Ba2SbF7 (P21/c) by ML-r2SCAN+rVV10 → ΔHf -3.6 eV/atom
BiEuSr2K3Sb2 (Amm2) by ML-r2SCAN+rVV10 → valence-band hole effective mass 24 m0
junction between Al0.9375Ga0.0625As0.875P0.125 and Si0.0625Ge0.84375Sn0.09375, pseudomorphic on GaAs(001) by ML-HSE06 with spin–orbit coupling (remark: this method failed a lab check) → conduction band offset Ec(Si0.0625Ge0.84375Sn0.09375) − Ec(Al0.9375Ga0.0625As0.875P0.125) 0.0 eV
film of a-Ga0.9La0.1O1.09N0.27 on GaN by ML-r2SCAN with hybrid band edges (remark: a learned potential made the glass; this method failed a lab check) → CBO (Ga0.9La0.1O1.09N0.27 minus GaN) 0.4 eV